Surrogate-model predictions

Q: What does ML-estimated HSE06 give for the lithium-nitrogen pair (LiHf–NO) in m-HfO2?
A: The E_bind for Li_Hf′′′ + N_O^•• ⇌ (Li_Hf–N_O)′ (positive means attraction) is 2.55 eV.